Machine-learning estimates, not calculations

Crystal; Space group; Case; Theory; Remark; Result
monoclinic hafnium oxide; P2_1/c; Mn–Ta defect pair (Mn_i–Ta_Hf); estimated HSE06; shallow levels aren't counted; transition level above valence band (+5/+4) 1.19 eV
alpha-alumina; R-3c; Cu–Ge defect pair (Cu_i–Ge_Al); ML-estimated HSE06; shallow levels aren't counted; transition level above valence band (+3/+2) 2.16 eV
m-zirconia; -; Cu–Cl defect pair (Cu_i–Cl_i); surrogate HSE06; shallow levels aren't counted; transition level above valence band (+2/+1) 2.37 eV